Estimates, from a fitted model

Each compound, then its ML-estimated work function [eV]
SnBi₁.₇Al₀.₃Te₄ (R-3m) = 5.0
Cd2 Hg2 Mg1 Se5 = 5.1
C₁₈H₁₀Cl₂O₂S₁.₇Se₀.₃ = 5.3
Ta7S8 (P-1) = 4.6
SrFe2N2 (I4/mmm) = 2.7
S2 Ta9 = 3.9
Pt0.6Ba0.4Si6 = 4.4
Cl3 Rb1 Sn1 = 4.6
Ta5 V1 (Cmmm) = 4.3
H₆PdCNCl₃ = 5.2
As2 S1 Te2 = 5.1
HfC0.97Si0.03 = 4.2
ZrS0.27Se1.73 = 5.3
Br3 Ca3 Sb1 (Pm-3m) = 3.8
As1 I1 S6 Te6 = 5.2
Cd1 Dy2 Ge2 = 3.8